MnTaF6 in I4/mmm was studied in ML-r2SCAN shifted to the HSE06 gap, where its double refraction for 589 nm light equals 0.0154.